About these data: all values are estimated by a machine-learned model of the named method and are neither calculated nor measured. Some random noise has been added.

As for C on Ti's site next to Y on Ti's site in rutile TiO2 (P42/mnm), the complex binding energy (neutral pair from neutral constituents, energy released on pairing) with surrogate HSE06 comes out at 0.7 eV.
Property: binding energy (positive if they attract) (between neutral defects); system: Na on Si's site next to interstitial N in HfSiO4 (I41/amd); surrogate HSE06 value: 5.0 eV.
Next is a C-on-As substitution adjacent to a C-on-As substitution in cubic BAs, where surrogate HSE06 puts the association energy (neutral pair from neutral constituents, energy released on pairing) at 0.07 eV.
With exchange and correlation described by surrogate HSE06, the association energy for neutral defects (energy cost of separating the pair) for P on O's site next to interstitial Sc in cubic Sc2O3 (Ia-3) is 3.98 eV.
The surrogate HSE06 binding energy (positive if they attract) (between neutral defects) for the Ge_Zn-Cd_Zn associate in zinc selenide is about 0.8 eV.
Here the binding energy Eb (positive = bound) for neutral pair from neutral constituents for Cr on Hf's site next to interstitial S in monoclinic HfO2 (P21/c) is given by surrogate HSE06 as about 2.3 eV.
In this work, the pair binding energy (neutral pair from neutral constituents, positive means attraction) for a pair made of interstitial Cr and a substitutional Sb impurity at the O site in beta-Ga2O3 (C2/m, monoclinic) at the surrogate HSE06 level is 2.2 eV.
Using surrogate HSE06, we find that the E_b for neutral pair from neutral constituents (energy released on pairing) for the Cu_{Zr}–Co_{Zr} complex in ordered Hf0.5Zr0.5O2 (Pc, monoclinic, chemically ordered alloy) is 0.3 eV.
Surrogate HSE06 puts the Eb for neutral pair from neutral constituents (isolated defects minus complex) for a defect pair of a zirconium interstitial and a hydrogen interstitial in alpha-quartz silicon dioxide at 2.3 eV.
